CaCrSeO₆ in #160, temp. 300 K / ML-r2SCAN+U / 90% quantile of the κL-weighted phonon frequency distribution 219 cm-1
Ru2HfMg in P4/mmm / ML-r2SCAN meta-GGA / ρλ product along the best axis 7.5 ×10⁻¹⁶ Ω m²
SbAs3S6 in P21/m / ML-r2SCAN+rVV10 / θ_Debye 210 K
TaIr on an AlGaSb₂(110) substrate / ML-r2SCAN with HSE06 band edges (remark: this method failed a lab check) / p-type barrier height 0.46 eV